# Predictions of a model fitted to DFT (not calculations)

When GaMg (space group P4/mmm) is calculated with ML-DFT-r2SCAN, the vibrational free energy (1000 K) is -415 meV/atom. We ran ML-DFT-r2SCAN on MgSe2O5 (space group Pbcn) and found that its vibrational free energy (1000 K) is -221 meV/atom. When InHfTaO6 (space group Cm) is calculated with ML-DFT-r2SCAN, the vibrational free energy (1000 K) is -224 meV/atom. We ran ML-DFT-r2SCAN on HfAl2 (space group Cm) and found that its vibrational free energy (1000 K) is -315 meV/atom. When MnSc2Se2O2 (space group Cm) is calculated with ML-DFT-r2SCAN, the vibrational free energy (1000 K) is -314 meV/atom. We ran ML-DFT-r2SCAN on TlCuPuS3 (space group Cmcm) and found that its vibrational free energy (1000 K) is -451 meV/atom. When KLiSe (space group P4/nmm) is calculated with ML-DFT-r2SCAN, the vibrational free energy (1000 K) is -393 meV/atom. When CoTaO4 (space group Imma) is calculated with ML-r2SCAN+U, the vibrational free energy (1000 K) is -171 meV/atom.